ML-HSE06+SOC gives the In0.3125Ga0.6875P0.125Sb0.875/Al0.875In0.125Sb heterojunction, pseudomorphic on GaAs(001) (remark: this method failed a lab check) an Ev(In0.3125Ga0.6875P0.125Sb0.875) - Ev(In0.125Al0.875Sb) of 0.33 eV.

ML-HSE06+SOC gives the InP0.5As0.5/Al0.5In0.5P heterojunction, pseudomorphic on InP(001) (remark: this method failed a lab check) an Ev(InAs0.5P0.5) - Ev(In0.5Al0.5P) of 0.41 eV.

ML-HSE06+SOC gives the Al0.5In0.5As/InP0.625As0.375 heterojunction, pseudomorphic on GaSb(001) (remark: this method failed a lab check) an Ev(In0.5Al0.5As) - Ev(InAs0.375P0.625) of 0.03 eV.

ML-HSE06+SOC predicts that the indium arsenide/In0.5625Al0.4375As0.5625P0.4375 heterojunction, pseudomorphic on GaP0.125Sb0.875(110) (remark: this method failed a lab check) has an Ev(InAs) - Ev(In0.5625Al0.4375As0.5625P0.4375) of 0.31 eV.

ML-HSE06+SOC predicts that the Ge0.71875Si0.28125/gallium arsenide heterojunction, pseudomorphic on Ge(001) (remark: this method failed a lab check) has an Ev(Si0.28125Ge0.71875) - Ev(GaAs) of 0.35 eV.

ML-HSE06+SOC predicts that the In0.1875Al0.625Ga0.1875N/Ga0.8125In0.1875N heterojunction, pseudomorphic on In0.0625Al0.6875Ga0.25N(0001) (remark: this method failed a lab check) has an Ev(In0.1875Al0.625Ga0.1875N) - Ev(In0.1875Ga0.8125N) of -0.46 eV.

ML-HSE06+SOC predicts that the germanium/MgTe0.0625S0.9375 heterojunction, pseudomorphic on In0.25Al0.75As(001) (remark: this method failed a lab check) has an Ev(Ge) - Ev(MgS0.9375Te0.0625) of 2.33 eV.

ML-HSE06+SOC predicts that the InP0.25As0.75/Mg0.625Hg0.375Se heterojunction, pseudomorphic on InP(110) (remark: this method failed a lab check) has an Ev(InAs0.75P0.25) - Ev(Hg0.375Mg0.625Se) of 0.96 eV.